Estimates from a network trained on simulations for known or invented materials

We ran ML-r2SCAN+rVV10 on Bi₂SO₅ (space group #9) and found that its conduction-band effective mass is 0.8 mₑ.
When gallium(III) sulfide (space group #9) is calculated with ML-r2SCAN, the conduction-band effective mass is 0.3 mₑ.
We ran ML-r2SCAN on Li₅Si₃Se₆ (space group #1) and found that its conduction-band effective mass is 0.8 mₑ.
We ran ML-r2SCAN+U on Hg₃NbTi₃BaAs₂O₁₇ (space group #2) and found that its conduction-band effective mass is 1.7 mₑ.
We ran ML-r2SCAN+rVV10 on S₂₆H₂₈Sn₆ (space group #64) and found that its conduction-band effective mass is 0.7 mₑ.
When BaGeO2(SO4) (space group P21/m) is calculated with ML-r2SCAN+rVV10, without spin-orbit coupling, over all directions, the conduction-band effective mass is 0.6 mₑ.
When C₄H₇CdN₃O₆Ru (space group #2) is calculated with ML-r2SCAN+rVV10, the conduction-band effective mass is 11 mₑ.
When SnK₃S₃ (space group #12) is calculated with ML-r2SCAN+rVV10, the conduction-band effective mass is 0.8 mₑ.
When Ba₂PoF₈ (space group #44) is calculated with ML-r2SCAN, the conduction-band effective mass is 2.7 mₑ.
When ThCa₂Na₆P₃O₁₆ (space group #14) is calculated with ML-r2SCAN, the conduction-band effective mass is 2.1 mₑ.
When MoNdPb₂O₆ (space group #2) is calculated with ML-r2SCAN+U, the conduction-band effective mass is 1.4 mₑ.
When Ti(HF2)F3 (space group C2/c) is calculated with ML-r2SCAN+rVV10, the conduction-band effective mass is 11 mₑ.